Predictions of a model fitted to DFT for materials that may not exist (not calculations):

ML-r2SCAN+rVV10 with HSE06 band edges run on cubic GaAs(110)/rhombohedral KYS₂(10-14) heterojunction, fit 2 finished: ΔEv (GaAs relative to KYS₂) = 1.44 eV
ML-r2SCAN+rVV10 with HSE06 band edges run on P-421m AgYTe2(100) on Pnma YCuS2(100) finished: ΔEv (AgYTe₂ relative to YCuS₂) = 0.90 eV
ML-r2SCAN+rVV10 with HSE06 band edges run on Fm-3m SrF2(111) on Cc Cu2SnS3(010) finished: ΔEv (SrF₂ relative to Cu₂SnS₃) = -4.96 eV
ML-r2SCAN+rVV10 with HSE06 band edges run on cubic BaZrO₃(100)/rhombohedral KLaO₂(0001) heterojunction finished: ΔEv (BaZrO₃ relative to KLaO₂) = -2.60 eV
ML-r2SCAN+rVV10 with HSE06 band edges run on F-43m YPtSb(110) on C2/c Ta2O5(100) finished: ΔEv (YPtSb relative to Ta₂O₅) = 4.54 eV
ML-r2SCAN+rVV10 with HSE06 band edges run on TiO₂(100) (P4₂/mnm)/orthorhombic Ca₂SiO₄(100) heterojunction finished: ΔEv (TiO₂ relative to Ca₂SiO₄) = -0.67 eV
ML-r2SCAN+rVV10 with HSE06 band edges run on rhombohedral RbTbS₂(10-14)/hexagonal WSe₂(0001) heterojunction, fit 2 (remark: 4f levels left out) finished: ΔEv (RbTbS₂ relative to WSe₂) = -0.23 eV
ML-r2SCAN+rVV10 with HSE06 band edges run on cubic LiCl(100)/orthorhombic Pb₂OClF(010) heterojunction finished: ΔEv (LiCl relative to Pb₂OClF) = -0.70 eV